Estimated by a model fitted to DFT

Task: estimate the estimated HSE06 result for F at a N site next to a Te atom occupying a N site in wurtzite GaN (remark: shallow levels aren't counted).
Answer: +3/+1 charge-state transition energy above the VBM 1.91 eV

Task: estimate the ML-HSE06 result for In substituting for Zr with one P atom in place of a host Zr atom as its nearest neighbour in HfZrO4 (space group Pc) (an ordered alloy) (remark: shallow levels aren't counted).
Answer: -2/-4 level, VBM-referenced 5.06 eV

Q: What does ML-predicted HSE06 give for the Na_Zr-Fe_i pair in monoclinic ZrO2 (remark: shallow levels aren't counted)?
A: The transition level above valence band (-2/-3) is 4.5 eV.

Q: What does ML-estimated HSE06 give for the Ti_Ga substitutional defect paired with a single Co interstitial at nearest-neighbour distance in zinc-blende GaAs (remark: shallow levels aren't counted)?
A: The +2/+1 level relative to the VBM is 0.27 eV.

Task: estimate the surrogate HSE06 result for interstitial H next to interstitial Li in alpha-quartz SiO2 (space group P3221) (remark: shallow levels aren't counted).
Answer: transition level for +2/0 relative to the VBM 3.59 eV

Task: estimate the ML-estimated HSE06 result for As on Al's site next to Cl on N's site in 2H-AlN (remark: shallow levels aren't counted).
Answer: transition level above valence band (0/-2) 5.13 eV

Q: What does ML-HSE06 give for substitutional Nb on the In site as a nearest neighbour of Si substituting for O in bixbyite In2O3 (space group Ia-3) (remark: shallow levels aren't counted)?
A: The transition level above valence band (+6/+4) is 1.28 eV.

Q: What does ML-estimated HSE06 give for C on Al's site next to Mo on Al's site in α-Al2O3 (remark: shallow levels aren't counted)?
A: The transition level above valence band (-1/-2) is 5.67 eV.

Q: What does ML-HSE06 give for interstitial Cu next to interstitial K in monoclinic HfO2 (remark: shallow levels aren't counted)?
A: The +2/0 ionization level above the VBM is 4.53 eV.

Q: What does ML-HSE06 give for Sr on B's site next to Sr on B's site in bulk hexagonal BN (remark: shallow levels aren't counted)?
A: The +2/+1 level relative to the VBM is 0.95 eV.

Q: What does ML-estimated HSE06 give for a vacancy of Ga next to a vacancy of Ga in monoclinic Ga2O3 (remark: shallow levels aren't counted)?
A: The ε(-2/-3) above the valence band maximum is 2.48 eV.

Q: What does estimated HSE06 give for the 1NN complex of Au substituting for Si with Cu at an interstitial site in silicon (remark: shallow levels aren't counted)?
A: The thermodynamic +1/0 level above the valence band is 0.31 eV.